## Mg (0001) in contact with NbN (110)
ML-r²SCAN+rVV10 results
remark: this method failed a lab check
work of separation (WoS): 2.4 J m-2

## NdRu2SiC (space group Cmcm), (112) surface
ML-r²SCAN+rVV10 results
surface energy: 2.0 J m-2

## amorphous Nb45La40Ti15 oxide
ML-r²SCAN+rVV10 results
remark: a learned potential made the glass
Young's modulus (Y): 81 GPa

## Au₁₇Cu₆Ni (space group P3m1)
ML-r2SCAN results
predicted energy band gap: 0.0 eV

## AgCuF₃ (space group P2₁/c)
ML-r²SCAN and HSE06 results
electronic part of the relative permittivity (εel): 2.9

## (202̄1) CCuPd surface (space group P6₃/mmc)
an ML model of the study of adsorption in HSE06+D4 (starting from r²SCAN's structures) results
ΔE_ads(CH₃) at the HSE06-D4 level: 0.2 eV

## Ac₂ClI₂N (space group Ibam)
ML-HSE06 results
predicted energy band gap: 3.6 eV

## β-Al₀.₂₅In₀.₂₅Ga₁.₅O₃/β-Ga₀.₇₅Al₁.₂₅O₃ heterostructure, (2̄01) orientation, at the in-plane lattice constant of β-Ga₂O₃
an ML model of a dielectric-dependent hybrid+SOC results
remark: this method failed a lab check
conduction band lineup (β-Al₁.₂₅Ga₀.₇₅O₃ measured from β-Al₀.₂₅In₀.₂₅Ga₁.₅O₃): 0.9 eV

## BaSi contact to BAs (110)
ML-r2SCAN results
interfacial energy: -0.2 J m-2

## CuYb₃ (space group Fm3̄m)
ML-PBEsol+SOC results
ρ(300 K): 27 uOhm cm

## a-Al₀.₅Zr₀.₅O₁.₅N₀.₁₇/InAs interface
ML-r²SCAN with hybrid band edges results
remark: a learned potential made the glass; this method failed a lab check
conduction-band offset ΔEc (barrier for electrons): 3.0 eV

## Y2Si2O7 (space group P-1), (01-1) surface
ML-r2SCAN results
ionization potential (IP): 6.9 eV